tetragonal Ta-W-Cu compound Ta2WCu [P4_2/m, tetragonal] by ML-r2SCAN → interband ε2 (2 eV) 26.2
Cu8Sb [I4/mmm] by ML-r2SCAN → interband ε2 (2 eV) 8.6
monoclinic Ac-Sr-Pt compound AcSr2Pt2 [C2/m, monoclinic] by ML-r2SCAN → interband ε2 (2 eV) 8.9
MgNi2Al3 [P4/mmm] by ML-r2SCAN → interband ε2 (2 eV) 18.4
orthorhombic Sc-Zr-Al compound Sc3Zr3Al2 [Pmmm, orthorhombic] by ML-r2SCAN → interband ε2 (2 eV) 20.5
YNi8Ag3 [R3m] by ML-r2SCAN → interband ε2 (2 eV) 18.1
cubic V-W-La compound V5W4La [Pm-3m, cubic] by ML-r2SCAN → interband ε2 (2 eV) 26.3
tetragonal V-Zr-Ga compound V2ZrGa2 [P4/mbm, tetragonal] by ML-r2SCAN → interband ε2 (2 eV) 20.7
tetragonal Ta-Ti-Co-Pd compound Ta3Ti9Co2Pd6 [P4/mmm, tetragonal] by ML-r2SCAN → interband ε2 (2 eV) 20.5
tetragonal Al-Cu-Ag compound Al4CuAg [P4/mmm, tetragonal] by ML-r2SCAN → interband ε2 (2 eV) 28.5
monoclinic strontium yttrium antimonide (SrY2Sb2) [P2_1/m, monoclinic] by ML-r2SCAN+rVV10 → interband ε2 (2 eV) 7.1
cubic palladium hydride (PdH) [Fm-3m, cubic] by ML-r2SCAN → interband ε2 (2 eV) 10.6